Surrogate-model predictions

{"compound": "monoclinic HfO2", "space_group": "P21/c", "system": "As on O's site next to La on Hf's site", "method": "estimated HSE06", "E_b for (As_{O}-La_{Hf})¹⁺ from As_{O}²⁺ + La_{Hf}¹⁻ (isolated defects minus complex) [eV]": 1.07}